- trigonal La₂Y₂Be₂Fe₆C₅ (#164): ML-DFT-r2SCAN maximum spin moment within an atomic sphere 1.96 Bohr magnetons
- trigonal Mn₃Tc₃Ru₃O₂₀ (#156): ML-DFT-r2SCAN maximum spin moment within an atomic sphere 3.68 Bohr magnetons